Within ML-DFT (r2SCAN), La5Sn5Zn2 in C2/m is found to have an ε″ (interband, 1.25 eV) of 24.3.